Rough figures, taken from calculations and perturbed at random

approximate HSE06 gives Mg on the Si site next to interstitial Na in low quartz (SiO2) (remark: the host may rearrange around Mg_Si–Na_i(+1); the host may rearrange around Mg_Si(0)) a defect-pair binding energy for Mg_Si(0) + Na_i(+1) → Mg_Si–Na_i(+1) of 1.26 eV. approximate HSE06 predicts that a nearest-neighbor pair of a H_i interstitial and Si on the Hf site in Hf0.5Zr0.5O2 in hafnia's polar orthorhombic form, with Hf and Zr in alternate (001) planes has a binding energy (positive if they attract) (between neutral defects) of 1.09 eV. approximate HSE06 gives the 1NN complex of interstitial N with the P_C substitutional defect in 4H-SiC (space group P63mc) a CBM-referenced depth of ε(+2/0) of 2.27 eV. approximate r2SCAN gives B_int with charge +1 in zinc-blende ZnTe a long-range migration barrier (in all three dimensions) of 1.03 eV. approximate HSE06 predicts that a complex of Be on the C site and Si substituting for C in diamond (C) has a fixed-charge binding energy for Be_C(-1) + Si_C(0) → Be_C–Si_C(-1) of 0.49 eV. approximate r2SCAN predicts that Re on the Zr site paired with a Zr vacancy in ZrN (rock-salt) (remark: The lowest form has the vacancy as far from the guest as the definition allows, so they may repel, and be kept together only by the definition) has a migration energy (in all three dimensions) of 3.65 eV. approximate HSE06 gives Mg on In's site next to Sn on In's site in bixbyite In2O3 a binding energy evaluated at the conduction band's bottom of -0.07 eV. approximate HSE06 gives the O vacancy beside substitutional N on the O sublattice in rutile GeO2 (remark: N_O–v_O(+4) may not be converged) a binding energy associated with N_O(+2) + v_O(+2) → N_O–v_O(+4) of 0.05 eV. approximate HSE06 gives substitutional Ca on the La sublattice next to Mg substituting for Al in rhombohedral LaAlO3 (remark: the host may rearrange around Ca_La–Mg_Al(+1)) a transition level above valence band (+1/0) of 0.18 eV. approximate r2SCAN predicts that migration of interstitial Br in CdTe (space group F-43m) (zinc-blende, charge +1) has a rate-limiting migration barrier (in all three dimensions) of 0.95 eV. approximate HSE06 predicts that a single N atom replacing O immediately neighbouring substitutional Y on the Zr site in monoclinic ZrO2 (space group P21/c) has a neutral complex dissociation energy of 1.91 eV. approximate HSE06 gives the C_B-O_N complex in cubic BN a complex binding energy, C_B(-1) + O_N(0) → C_B–O_N(-1) of 2.64 eV.